formula  symmetry  case  theory  remark  result
Li4CeY7Cu4Se16  R-3m  -  ML-HSE06  -  ΔE_f -1.71 eV/atom
interface of GaAs with In0.4375Al0.5Ga0.0625P on GaAs(110)  -  -  ML-HSE06 + spin-orbit coupling  this method failed a lab check  band offset VBM(first layer) − VBM(second layer) 0.76 eV
LiIn2CuO2Se2  #205  -  ML-r2SCAN  -  estimated VBM–CBM gap 0.04 eV
RbOH  #36  (010) surface, from the bulk band edges  ML-HSE06  -  IP 4.64 eV
luzonite-type In0.25Ga0.75As  -  Sn(In) defect  ML-r²SCAN+rVV10 with HSE06 band edges  further charges may be stable  (+/0) defect level above the top of the valence band 1.01 eV
Zr4NbVSe12  Cmmm  Se migration by the vacancy mechanism, path: the easiest  ML-r²SCAN+rVV10 on a learned potential's paths  -  migration energy 1.25 eV
Li2Zn7Al  P-4m2  -  ML-r2SCAN  -  Drude plasma frequency 7.42 eV
lanthanum bismuth oxide (La4Bi2O9)  #62  -  ML-HSE06  -  estimated VBM–CBM gap 3.70 eV